These calculated values have been blurred a little, so none is exact

Calculations on a defect pair of interstitial H and a substitutional La impurity at the Sr site in antiferrodistortive TiSrO3 with approximate hybrid DFT (HSE06) (remark: sensitive to the host's soft mode; the perfect host can distort, which the reference lacks) yield a binding energy (energy released on pairing) for Fermi level in the middle of the gap of 0.03 eV.
With approximate hybrid DFT (HSE06), we obtain for a defect pair of substitutional Ga and substitutional B in Si an ε(1-/2-) − E_v of 0.77 eV.
Calculations on In hopping between interstitial positions in ZnO (triply positive) with approximate DFT (r2SCAN) (remark: r2SCAN's barrier changed by +0.34 eV from the smaller supercell to the larger, so it may not be converged in the cell's size) yield a migration energy barrier E_m parallel to the (0 0 1) plane of 1.35 eV.
Calculations on a defect pair of a substitutional La impurity at the Zr site and a substitutional La impurity at the Zr site in ordered Hf0.5Zr0.5O2 (No. 7) (ordered alloy) with approximate hybrid DFT (HSE06) (remark: La_Zr–La_Zr(0) has rearranged away from the named sites; the host may rearrange around La_Zr–La_Zr(0)) yield a binding energy (energy released on pairing) for (La_Zr-La_Zr)⁰ from La_Zr⁰ + La_Zr⁰ of 1.2 eV.
Calculations on a substitutional C impurity at the Si site in low quartz (SiO2) with approximate hybrid DFT (HSE06) (remark: some electrons of C_Si(-2) may be the host's own; the host may rearrange around C_Si(-2)) yield an ε(0/2-) − E_v of 7.4 eV.
Calculations on a defect pair of a N vacancy and a substitutional Mg impurity at the Al site in AlN with approximate hybrid DFT (HSE06) yield an ε(0/1-) − E_v of 4.43 eV.
Calculations on a defect pair of a substitutional Ga impurity at the Zr site and a substitutional Cl impurity at the O site in m-ZrO2 with approximate hybrid DFT (HSE06) (remark: the host may rearrange around Cl_O–Ga_Zr(+4); the host may rearrange around Cl_O(+3); the host may rearrange around Ga_Zr(+1)) yield a binding energy (energy released on pairing) for (Cl_O-Ga_Zr)⁴⁺ from Cl_O³⁺ + Ga_Zr¹⁺ of 2.27 eV.
Calculations on a defect pair of a substitutional W impurity at the Hf site and a substitutional Ca impurity at the Hf site in monoclinic HfO2 (No. 14) with approximate hybrid DFT (HSE06) yield a binding energy (energy released on pairing) for (Ca_Hf-W_Hf)¹⁻ from Ca_Hf²⁻ + W_Hf¹⁺ of 0.12 eV.
With approximate hybrid DFT (HSE06), we obtain for a defect pair of a substitutional Si impurity at the Al site and a substitutional Ca impurity at the Al site in sapphire (Al2O3) a binding energy (energy released on pairing) for neutral defects of 7.09 eV.
Calculations on a defect pair of a substitutional P impurity at the N site and a substitutional Be impurity at the Ga site in GaN with approximate hybrid DFT (HSE06) (remark: Be_Ga–P_N can rearrange into a lower defect) yield a binding energy (energy released on pairing) for Fermi level in the middle of the gap of 0.39 eV.
With approximate hybrid DFT (HSE06), we obtain for a defect pair of an Y vacancy and a substitutional Ge impurity at the Y site in cubic Y2O3 (remark: Ge_Y–v_Y(-4) may not be converged) an E_c − ε(2-/4-) of 0.87 eV.
Calculations on a defect pair of an O vacancy and a substitutional Al impurity at the Ga site in β-Ga2O3 with approximate hybrid DFT (HSE06) yield a binding energy (energy released on pairing) for Fermi level at the conduction band minimum of -0.4 eV.